Machine-learning estimates, not calculations

compound  symmetry  case  method  result
cassiterite (SnO2)  -  Sr_Sn-Y_Sn complex  ML-estimated HSE06  energy lowering upon pairing, Sr_Sn(+1) + Y_Sn(0) → Sr_Sn–Y_Sn(+1) 1.23 eV
zinc-blende InP  F-43m  Zr occupying one In site next to the Ag-on-In substitution  ML-predicted HSE06  binding energy (positive if they attract) (between neutral defects) 1.48 eV
zinc-blende SiGe  -  complex of tin at a silicon site and an oxygen atom at an interstitial site, an ordered alloy  ML-HSE06  binding energy (positive if they attract) (Sn_Si(0) + O_i(0) → Sn_Si–O_i(0)) -0.04 eV
bixbyite In2O3  Ia-3  nearest-neighbor pair of a vacant In site and P at an O site  surrogate HSE06  binding energy (positive if they attract) (Fermi level at the host's own trapped hole's level) 4.15 eV
cubic BAs  F-43m  Mg substituting for B directly beside the Cu_i defect  ML-estimated HSE06  binding energy for Mg_B(-1) + Cu_i(+1) → Mg_B–Cu_i(0) 0.89 eV
monoclinic ZrO2  -  niobium on the zirconium site next to substitutional niobium on the zirconium sublattice  ML-estimated HSE06  E_B (neutral) 0.12 eV
4H-SiC  -  nearest-neighbour pair of S substituting for C and Sn on the Si sublattice  ML-HSE06  complex binding energy for total charge 0 0.12 eV
wurtzite AlN  -  interstitial manganese beside substitutional gallium on the aluminum sublattice  ML-estimated HSE06  charge-conserving binding energy for Ga_Al(0) + Mn_i(+1) → Ga_Al–Mn_i(+1) 0.1 eV
tetragonal SrTiO3  -  F_O-N_O complex  ML-HSE06  binding energy (positive if they attract) (F_O(+1) + N_O(+2) → F_O–N_O(+3)) -0.08 eV
zinc-blende CdTe  -  P on Te's site next to Te on Cd's site  ML-estimated HSE06  binding energy (positive if they attract) (between neutral defects) 0.28 eV
α-GaN  -  1NN complex of one F atom in an interstitial position with Te substituting for N  ML-predicted HSE06  binding energy associated with Te_N(+1) + F_i(0) → Te_N–F_i(+1) 1.02 eV
fluorite CaF2  -  Te on F's site next to a vacancy of Ca  ML-HSE06  binding energy (positive if they attract) (Te_F(+3) + v_Ca(+1) → Te_F–v_Ca(+4)) 5.61 eV